Rough figures, taken from calculations and perturbed at random

At the approximate HSE06 level, the N_O-N_O pair in HfO2 in Pca21 shows a transition level below conduction band (+1/-2) of 3.33 eV.

At the approximate HSE06 level, P in place of one C atom next to a vacancy on the Si site in 4H-SiC (remark: P_C–v_Si can rearrange into a lower defect) shows a position of the -2/-3 level above the VBM of 2.49 eV.

At the approximate HSE06 level, a nearest-neighbor pair of La on the Al site and C at an Al site in α-Al2O3 shows a binding energy (positive if they attract) (C_Al(+1) + La_Al(+1) → C_Al–La_Al(+2)) of 0.92 eV.